Rough figures, taken from calculations and perturbed at random

- m-HfO2, S in place of one O atom next to Si at a Hf site: approximate HSE06 (remark: S_O–Si_Hf(+4) has rearranged away from the named sites; a level of S_O–Si_Hf may be missing) binding energy (positive if they attract) (S_O(+4) + Si_Hf(0) → S_O–Si_Hf(+4)) 3.77 eV